Estimated by a model fitted to DFT

| crystal | method | remark | work of separation [J/m²] |
|---|---|---|---|
| Re(0001) on PbWO4(101) (scheelite structure) | estimated r2SCAN+rVV10 | this method failed a lab check: a work of adhesion's change between two substrates | 0.81 |
| Ti2GaN(0001)/YPt3(111) interface | estimated r2SCAN+rVV10 | - | 5.38 |